Machine-learning estimates, not calculations

Within ML-r²SCAN+rVV10, Cmcm TaB(010) on P6/mmm BaAg5(11-21) is found to have a work of separation of 2.72 J m⁻². Within ML-r²SCAN+rVV10, hexagonal MoS2(0001) with a body-centered tetragonal In(110) overlayer (remark: this method failed a lab check: work of separation) is found to have a work of separation of 0.41 J m⁻². Within ML-r²SCAN+rVV10, cubic AgBr(110) with an α-Pt2Si(112) overlayer (remark: this method failed a lab check: work of separation) is found to have a work of separation of 1.29 J m⁻². Within ML-r²SCAN+rVV10, tetragonal CdAs2(100) with an orthorhombic Mo2C(010) overlayer (remark: this method failed a lab check: work of separation) is found to have a work of separation of 2.4 J m⁻². Within ML-r²SCAN+rVV10, trigonal SnSe2(0001) with an orthorhombic NiGe(101) overlayer (remark: this method failed a lab check: work of separation) is found to have a work of separation of 1.18 J m⁻². hexagonal MgB2(10-11) with a tetragonal Sn(101) overlayer was studied in ML-r²SCAN+rVV10, where its work of separation equals 1.45 J m⁻². Within ML-r²SCAN+rVV10, hexagonal InN(11-20) with a hexagonal ZrB2(11-20) overlayer (remark: this method failed a lab check: work of separation) is found to have a work of separation of 3.26 J m⁻². tetragonal CaMoO4(112) with a cubic Nb3Al2C(100) overlayer was studied in ML-r²SCAN+rVV10 (remark: this method failed a lab check: work of separation), where its work of separation equals 1.76 J m⁻².